Neural-network predictions for possibly hypothetical materials (not simulated directly)

Q: What does ML-r²SCAN give for SnAs2O4 in P21/c?
A: The estimated least direct gap is 2.98 eV.

Q: What does ML-r²SCAN give for Cu2SiO5 in P4/nmm?
A: The estimated least direct gap is 0.68 eV.

Task: estimate the ML-r2SCAN+rVV10 result for Ra8As5H in I-4.
Answer: estimated least direct gap 1.34 eV

Task: estimate the ML-r²SCAN result for HfPuSr6Na4O12 in C2/m.
Answer: estimated least direct gap 1.38 eV